Estimated by a model fitted to DFT

MgPd (100) (Pm-3m) grown on PtTe2 (0001) (P-3m1) / ML-predicted r²SCAN+rVV10 / W_sep: 1.57 J/m²
R-3m KLaO2(10-14) on R3m KBrO3(11-20) / ML-predicted r²SCAN+rVV10 / W_sep: 0.58 J/m²
R-3 CaSnO3(10-14) on P63/mmc WS2(0001) / ML-predicted r²SCAN+rVV10 / W_sep: 0.38 J/m²
AuZn (100) (Pm-3m) grown on BaF2 (110) (Fm-3m) / ML-predicted r²SCAN+rVV10 (remark: this method failed a lab check: work of separation) / W_sep: 0.59 J/m²
P3121 BeF2(10-11) on Fm-3m Na2S(110) / ML-predicted r²SCAN+rVV10 / W_sep: 1.25 J/m²
4H SiC (11-20) grown on ZnSiN2 (010) (Pna2_1) / ML-predicted r²SCAN+rVV10 / W_sep: 4.72 J/m²
InP (110) (F-43m) grown on NaInSe2 (10-14) (R-3m) / ML-predicted r²SCAN+rVV10 / W_sep: 0.61 J/m²
LaCuOSe (101) (P4/nmm) grown on Y6WO12 (10-11) (R-3) / ML-predicted r²SCAN+rVV10 / W_sep: 1.4 J/m²
NbAu2 (10-10) (P6/mmm) grown on YSi2 (001) (I4_1/amd) / ML-predicted r²SCAN+rVV10 / W_sep: 4.01 J/m²
BiInO3 (110) (Pna2_1) grown on AlInAs2 (001) (P-4m2) [zincblende (100)] / ML-predicted r²SCAN+rVV10 / W_sep: 1.12 J/m²
V2AlC (10-10) (P6_3/mmc) grown on YbHg (110) (Pm-3m) / ML-predicted r²SCAN+rVV10 / W_sep: 1.87 J/m²
BaNb7O9 (001) (P4/mmm) grown on ZnIn2Te4 (001) (I-4) / ML-predicted r²SCAN+rVV10 (remark: this method failed a lab check: work of separation) / W_sep: 1.07 J/m²
YB2 (10-11) (P6/mmm) grown on Na3OCl (100) (Pm-3m) / ML-predicted r²SCAN+rVV10 (remark: this method failed a lab check: work of separation) / W_sep: 1.31 J/m²
Hf3Si2 (110) (P4/mbm) grown on CuInSe2 (110) (I-42d) / ML-predicted r²SCAN+rVV10 (remark: this method failed a lab check: work of separation) / W_sep: 2.84 J/m²
RbTmO2 (0001) (R-3m) grown on InGaO3 (0001) (P6_3/mmc) / ML-predicted r²SCAN+rVV10 / W_sep: 1.14 J/m²
Li (110)–N-terminated ε-Fe2N-type Ta2N (0001) interface / ML-predicted r²SCAN+rVV10 (remark: this method has passed no lab check, and failed one on pairs that react) / W_sep: 2.77 J/m²